Estimates from a network trained on simulations for real and hypothetical materials:

Compound  Symmetry  Case  Theory  Remark  Result
amorphous Sb22Te55S23  -  -  ML-r2SCAN with HSE06's shift  a learned potential made the glass; this method failed a lab check  estimated Tauc-plot optical bandgap 0.66 eV
Sr2La3Cd6BO20  P3m1  -  ML-r²SCAN  -  isotropic average of the lattice thermal conductivity tensor at 300 K without isotopic disorder (phonon Boltzmann equation, r2SCAN meta-GGA) 1.61 W/mK
(202̄1) Y₉Ti₅Sb₄As₂N₃ surface  P6̄m2  -  ML-DFT-LDA  -  E_vac − E_F 3.58 eV
ReS₂Cl₂  C2/m  -  ML-r2SCAN+rVV10  -  m_h* 3.4 m_0
CuCo₂(NbO₄)₂  P1̄  -  ML-HSE  -  electronic part of the relative permittivity (ε_el) 4.65
amorphous Al₃₃.₇Si₆.₉O₄₉.₃N₁₀.₁  -  -  ML-r²SCAN  a learned potential made the glass  formation energy per atom -2.72 eV/atom
Nb₃Pt/BAs(110) metal-semiconductor junction  -  -  ML-r²SCAN  -  interfacial energy 1.08 J m⁻²
UO₃(110) covered by CsBr(110), coincidence cell 2  -  -  ML-r2SCAN+rVV10 with HSE06 band edges  -  ΔE_v (film relative to the substrate) 0.25 eV
amorphous Zr₁₆.₃Ta₁₂.₄Ba₃.₉O₆₇.₄  -  -  ML-r2SCAN with HSE06's shift  a learned potential made the glass; this method failed a lab check  estimated Tauc-plot optical bandgap 4.94 eV
Hf3ZrN2  C2/m  (40-3) surface  ML-r²SCAN  -  surface formation energy 1.93 J m⁻²
MgZr₄Cd₃S₁₂O₄₈  R3c  -  ML-r²SCAN  without LO-TO splitting  highest-frequency Γ mode without LO–TO splitting 1338 cm-1
YSn₃/3C-SiC(110) metal-semiconductor junction  -  -  ML-r2SCAN with HSE06 band edges  this method failed a lab check  electron Schottky barrier 0.67 eV
Hf₁₀Zn₅Cr₃Co₂  P4/mmm  -  ML-r²SCAN  -  compression modulus 124 GPa
amorphous Hf₂₄Al₈.₈Y₄.₁O₅₄.₉N₈.₂  -  -  ML-r²SCAN  a learned potential made the glass  static relative permittivity ε_r 18.1
amorphous gallium-indium-sulfur (32 at.% Ga, 12 at.% In and 56 at.% S)  -  -  ML-r2SCAN+rVV10  a learned potential made the glass  mass density 3.99 g cm⁻³
AgZn2InSe4  I-42m  neutral In vacancy, In-rich  ML-r2SCAN+rVV10  -  energy of formation 3.95 eV